Surrogate-model predictions

orthorhombic Fe₃Al₂Si₄(001) covered by hexagonal thulium(0001) was studied in ML-predicted r2SCAN+rVV10, where its interface separation energy equals 3.9 J/m2.
Within ML-predicted r2SCAN+rVV10, P-3m1 Co2AlSi2(0001) on Pnnm RuSb2(010) (remark: this method failed a lab check: work of separation) is found to have an interface separation energy of 1.7 J/m2.
Within ML-predicted r2SCAN+rVV10, MgCu2-type YNi₂(110) covered by hexagonal niobium nitride (10-10) is found to have an interface separation energy of 3.3 J/m2.
cubic lithium telluride (111) covered by tetragonal Cs₂HgO₂(110) was studied in ML-predicted r2SCAN+rVV10, where its interface separation energy equals 0.7 J/m2.
Within ML-predicted r2SCAN+rVV10, P63/mmc Pt2B(0001) on P4/nmm ZrSiS(001) is found to have an interface separation energy of 1.7 J/m2.
Within ML-predicted r2SCAN+rVV10, tetragonal zinc gallium selenide (100) covered by L12 VRh₃(110) (remark: this method failed a lab check: work of separation) is found to have an interface separation energy of 2 J/m2.
Within ML-predicted r2SCAN+rVV10, P4/nmm ZrSiS(001) on Pnma SrGd2O4(001) (remark: this method failed a lab check: work of separation) is found to have an interface separation energy of 0.6 J/m2.
trigonal Mg₃Nb₆O₁₁(11-20) covered by cubic aluminum phosphide (110) was studied in ML-predicted r2SCAN+rVV10, where its interface separation energy equals 1.4 J/m2.